Task: estimate the ML-r2SCAN and r2SCAN+rVV10 result for SbN2F5 (space group Immm).
Answer: total (electronic + ionic) dielectric constant 3.89

Task: estimate the ML-DFT (r2SCAN) result for MoNb12O33 (space group C2).
Answer: total (electronic + ionic) dielectric constant 41.1